Estimated by a model fitted to DFT

diamond-cubic Ge [Fd-3m], Au on Ge's site next to Bi on Ge's site; estimated hybrid DFT (HSE06); E$_{b}$ (energy released on pairing) for neutral defects: 1.11 eV
α-quartz SiO2 [P3221], As on Si's site next to Lu on Si's site; ML-hybrid DFT (HSE06); E$_{b}$ (energy released on pairing) for neutral defects: 4.06 eV